Surrogate-model predictions for known or invented materials (not simulated directly):

At the ML-r2SCAN+rVV10 with HSE06 band edges level, ScPO4 (100) covered by Cu (111) shows a barrier height ΦBn of 2.10 eV.
According to ML-r2SCAN+rVV10 with HSE06 band edges, Ir(111) on In2O3(0001) (corundum structure) has a barrier height ΦBn of 0.42 eV.
According to ML-r2SCAN+rVV10 with HSE06 band edges, baddeleyite-structured ZrO2 (−111) covered by Pt3Sn (111) has a barrier height ΦBn of 2.02 eV.
At the ML-r2SCAN+rVV10 with HSE06 band edges level, Cd(0001) on LaScO3(010) (orthorhombic perovskite structure) shows a barrier height ΦBn of 2.56 eV.
At the ML-r2SCAN+rVV10 with HSE06 band edges level, NaCl (001) covered by Mo (110) shows a barrier height ΦBn of 2.16 eV.
At the ML-r2SCAN+rVV10 with HSE06 band edges level, CoAl(110) on Ta2O5(110) (B-type pentoxide structure) shows a barrier height ΦBn of 1.48 eV.
According to ML-r2SCAN+rVV10 with HSE06 band edges, Sr-terminated SrHfO3 (010) covered by Ir (111) has a barrier height ΦBn of 2.98 eV.
At the ML-r2SCAN+rVV10 with HSE06 band edges level, MgF2 (101) covered by RuAl (110) shows a barrier height ΦBn of 3.16 eV.